{"compound": "NaMgAs(101) on a NaRhO₂(10-14) substrate", "method": "ML-r2SCAN+rVV10 with HSE06 band edges", "valence band discontinuity ΔEv (positive if higher in the film) [eV]": 0.62}
{"compound": "RbAs2", "space_group": "Pca21", "system": "temperature: 300", "method": "ML-r²SCAN", "r2SCAN-BTE orientationally averaged lattice thermal conductivity at 300 K in the isotopically pure limit [W/(m·K)]": 0.38}
{"compound": "Yb₃Ge₅/β-Ga₂O₃(001) stack", "method": "ML-r²SCAN", "interfacial energy γ [J/m2]": -1.65}
{"compound": "Mg₂Au/silicon(111) stack, with Zn segregation", "method": "ML-r2SCAN with HSE06 band edges", "remark": "this method failed a lab check", "Ec − EF at the interface [eV]": 0.63}
{"compound": "LaPtThN3", "space_group": "Imm2", "system": "(010) surface, from the bulk band edges", "method": "ML-r²SCAN", "ionization energy [eV]": 3.67}
{"compound": "monoclinic titanium borate (TiBO₃)", "space_group": "C2/c", "method": "ML-r2SCAN+U", "remark": "without LO-TO splitting", "highest Γ-point phonon frequency [cm^-1]": 1254}
{"compound": "PbMnInCl5", "space_group": "C2/c", "method": "ML-r2SCAN+U+rVV10", "hole effective mass mh* [m_0]": 2.67}
{"compound": "cubic YV₂Cu₂₀", "space_group": "Fd-3m", "system": "neutral vacant copper site (Va_Cu), copper-rich environment", "method": "ML-r²SCAN", "formation enthalpy [eV]": 1.00}
{"compound": "Ca0.5Pb0.5Zr0.5Hf0.5O3/LaGa0.25Y0.75O3 on PbHfO3(001)", "method": "an ML model of a dielectric-dependent hybrid+SOC", "remark": "this method failed a lab check", "conduction band discontinuity ΔEc (positive if higher in the second layer) [eV]": 0.97}
{"compound": "crystalline CdRh electrode on a-Al₂O₃", "method": "ML-r²SCAN", "remark": "a learned potential made the glass", "unrelaxed work of separation [J/m2]": 1.03}
{"compound": "orthorhombic YWMoSi₂C", "space_group": "Pmmm", "method": "ML-r²SCAN", "Drude plasma energy ħΩ_p [eV]": 3.66}
{"compound": "ruthenium(10-11)/monolayer gallium telluride junction", "method": "ML-r2SCAN+rVV10 with HSE06 band edges", "remark": "this method failed a lab check", "Ec − EF at the interface [eV]": 0.79}